Estimates for ideal, clean interfaces

We ran surrogate r2SCAN+rVV10 on P4/mcc TaTe4(110) on Cmcm ZrSi(010) and found that its separation work is 0.88 J/m².

We ran surrogate r2SCAN+rVV10 on NdCd(100)/TiAl3(001) and found that its separation work is 3.1 J/m².